Surrogate-model predictions

Within ML-HSE06, the P_C-Zn_C complex in 4H-SiC is found to have a pair binding energy at total charge +1 of 0.26 eV. Interstitial Li next to interstitial Mn in diamond cubic Si in Fd-3m was studied in ML-estimated HSE06 (remark: shallow levels aren't counted), where its thermodynamic charge transition level (+1/0) from the valence band equals 0.95 eV. The Cd_Al-Ge_Al pair in α-Al2O3 was studied in ML-predicted HSE06, where its stabilization energy of the pair in Cd_Al(+1) + Ge_Al(+1) → Cd_Al–Ge_Al(+2) equals -0.26 eV. A N interstitial beside Ta replacing a Ga atom in wurtzite GaN was studied in ML-HSE06, where its pair binding energy at total charge 0 equals 1.86 eV.